Cd3MoO6STi (I41md, No. 109) / ML-r2SCAN+U and HSE06 / static relative permittivity 24.1
Rb2CoF4 (P21/c) / ML-r2SCAN+U+rVV10 and HSE06 / static relative permittivity 6.18